Surrogate-model predictions for materials that may not exist (not first-principles results):

compound & theory & remark & formation energy [eV per atom] \\
\hline
amorphous Ga38Al34B15Ta13 oxide & ML-r2SCAN+rVV10 & a learned potential made the glass & -2.6 \\
a-PbGeTe (atomic ratio Pb:Ge:Te = 38:37:25) & ML-r2SCAN+rVV10 & a learned potential made the glass & 0.0 \\
a-GeSbSe (atomic ratio Ge:Sb:Se = 26:25:49) & ML-r2SCAN+rVV10 & a learned potential made the glass & -0.1 \\
a-Al–Ca–Si–O (20 at.% Al, 12.2 at.% Ca, 8.6 at.% Si and 59.3 at.% O) & ML-r2SCAN+rVV10 & a learned potential made the glass & -3.2 \\
amorphous Te64Bi19Hf11Zr6 oxide & ML-r2SCAN+rVV10 & a learned potential made the glass & -1.6 \\
a-Zr–Zn–Ga–Mg–O (17.5 at.% Zr, 14.7 at.% Zn, 6 at.% Ga, 1.6 at.% Mg and 60.2 at.% O) & ML-r2SCAN+rVV10 & a learned potential made the glass & -2.8 \\
amorphous W37B49Ta14 & ML-r²SCAN & a learned potential made the glass & -0.1 \\
a-GeSbS (atomic ratio Ge:Sb:S = 42:19:39) & ML-r2SCAN+rVV10 & a learned potential made the glass & -0.1 \\
a-GeSbSe (atomic ratio Ge:Sb:Se = 28:26:46) & ML-r2SCAN+rVV10 & a learned potential made the glass & -0.1 \\
a-Si–Ba–B–O–N (29.3 at.% Si, 8.1 at.% Ba, 3.3 at.% B, 35 at.% O and 24.3 at.% N) & ML-r2SCAN+rVV10 & a learned potential made the glass & -2.2 \\
amorphous Sb65As14Se14Te7 & ML-r2SCAN+rVV10 & a learned potential made the glass & 0.1 \\
a-Al–Hf–Si–O–N (22.4 at.% Al, 12 at.% Hf, 5.6 at.% Si, 42 at.% O and 18 at.% N) & ML-r2SCAN+rVV10 & a learned potential made the glass & -2.7 \\